Estimated by a model fitted to DFT

When orthorhombic HfSi(001)/tetragonal SrWO4(101) is calculated with ML-predicted r2SCAN+rVV10 (remark: this method failed a lab check: work of separation), the work of interfacial separation is 0.94 J m-2. We ran ML-predicted r2SCAN+rVV10 on rhombohedral Th3N4(0001)/rhombohedral ZrCl2(0001) and found that its work of interfacial separation is 0.28 J m-2. When orthorhombic Pd3B(001)/trigonal Sb2Te(0001) is calculated with ML-predicted r2SCAN+rVV10, the work of interfacial separation is 1.43 J m-2. We ran ML-predicted r2SCAN+rVV10 on Ca(001) on Li2SiO3(100) (lithium metasilicate structure) (remark: this method failed a lab check: a work of adhesion's change between two substrates) and found that its work of separation (WoS) is 0.56 J m-2.